Output of a DFT surrogate for known or invented materials.

When monoclinic C$_{12}$H$_4$Rh$_2$Br$_2$Cl$_4$ in C2/c is calculated with ML-r²SCAN+rVV10 shifted to the HSE06 gap, the efficiency of an ideal solar cell 0.5 μm thick by direct absorption is 7.0 %.

When rhombohedral La$_6$Ge$_3$W$_4$O$_{25}$ in R3 is calculated with ML-r²SCAN, the reflectance below the gap is 0.139.

We ran ML-r²SCAN+rVV10 on the ZnSb(010)/CdTe(110) interface and found that its shortest distance across is 2.64 Å.

When orthorhombic Mg$_4$ZrAl$_6$Te$_{15}$ (magnesium zirconium aluminum telluride) in Amm2 is calculated with ML-r²SCAN + spin-orbit coupling, the r2SCAN gap with the coupling is 0.67 eV.

We ran ML-r²SCAN on trigonal RhAgMgLi$_2$SrF$_{10}$ in P312 and found that its hole mass (in the ab plane) is 32 m_e.

We ran ML-r²SCAN+rVV10 on Ga$_{0.48}$In$_{0.45}$Hf$_{0.07}$O$_{1.535}$ glass (remark: a learned potential made the glass) and found that its mean coordination of the cations is 5.18.

When orthorhombic Zr-Rh-Cu compound ZrRhCu in Imm2 is calculated with ML-r²SCAN, the highest plasma frequency is 4.58 eV.

We ran ML-r²SCAN on monoclinic Sr$_2$NbN$_3$ (strontium niobium nitride) in C2/c and found that its strongest infrared line is 696 cm-1.